ML-r2SCAN with HSE06 band edges predicts that interstitial As in Rb2NiAs2 (Cmcm) (remark: further charges may be stable) has a transition level above valence band (+1/0) of 0.35 eV.
ML-HSE06 gives the Ca(Sr) defect in SrNiO2 (Cmcm) (remark: further charges may be stable) a transition level above valence band (+1/0) of 0.11 eV.
ML-HSE06 predicts that the Li(i) defect in SrMn3S4 (P2/c) (remark: further charges may be stable) has a transition level above valence band (+1/0) of 2.77 eV.
ML-HSE06 gives the V(Al) defect in CsRbTlAlS4 (C2/c) (remark: further charges may be stable) a transition level above valence band (+1/0) of 1.42 eV.